Machine-learning estimates, not calculations

We ran estimated r2SCAN+rVV10 on orthorhombic copper zinc silicon sulfide (010) covered by rhombohedral cadmium cyanamide (11-20) and found that its interface separation energy is 0.5 J/m².
We ran estimated r2SCAN+rVV10 on hexagonal gallium nitride (10-10) covered by rhombohedral calcium uranate (01-12) and found that its interface separation energy is 1.1 J/m².
We ran estimated r2SCAN+rVV10 on t-ZrO₂(001) covered by orthorhombic BaAg₂(011) (remark: this method failed a lab check: work of separation) and found that its interface separation energy is 0.9 J/m².
We ran estimated r2SCAN+rVV10 on monoclinic Gd₃BiO₃(100) covered by cubic Pd₃Sn(100) (remark: this method failed a lab check: work of separation) and found that its interface separation energy is 2.4 J/m².
When F-43m AlAs(110) on R-3m RbHoSe2(10-11) is calculated with estimated r2SCAN+rVV10, the interface separation energy is 0.4 J/m².
When hexagonal yttrium disilicide (11-20) covered by hexagonal hafnium diboride (0001) is calculated with estimated r2SCAN+rVV10, the interface separation energy is 3.5 J/m².
We ran estimated r2SCAN+rVV10 on cubic ruthenium monosilicide (110) covered by tetragonal tin dioxide (100) and found that its interface separation energy is 2.5 J/m².
We ran estimated r2SCAN+rVV10 on I4/mcm Fe2B(001) on Fd-3m ZnAl2S4(100) (remark: this method failed a lab check: work of separation) and found that its interface separation energy is 2.2 J/m².
We ran estimated r2SCAN+rVV10 on trigonal platinum diselenide (0001) covered by hexagonal molybdenum phosphide (10-10) and found that its interface separation energy is 0.6 J/m².
We ran estimated r2SCAN+rVV10 on rhombohedral sodium yttrium sulfide (0001) covered by rhombohedral RbErO₂(0001) and found that its interface separation energy is 1 J/m².
When Im-3m K(110) on P-3m1 SnS2(0001) is calculated with estimated r2SCAN+rVV10 (remark: this method failed a lab check: work of separation), the interface separation energy is 1 J/m².
We ran estimated r2SCAN+rVV10 on tetragonal CZTSe(100) covered by orthorhombic zirconium monosilicide (010) (remark: this method failed a lab check: work of separation) and found that its interface separation energy is 1.4 J/m².
When R-3m Bi(01-12) on Pnma BaCu2S2(001) is calculated with estimated r2SCAN+rVV10 (remark: this method failed a lab check: work of separation), the interface separation energy is 0.8 J/m².
When Pm-3n Mo3Ge(111) on Fm-3m AcH2(111) is calculated with estimated r2SCAN+rVV10, the interface separation energy is 2.7 J/m².
When B1 cadmium oxide (100) covered by tetragonal Pd₄Se(100) is calculated with estimated r2SCAN+rVV10 (remark: this method failed a lab check: work of separation), the interface separation energy is 1.6 J/m².
When tetragonal NbRu(110) covered by tetragonal dicobalt boride (110) is calculated with estimated r2SCAN+rVV10, the interface separation energy is 5.6 J/m².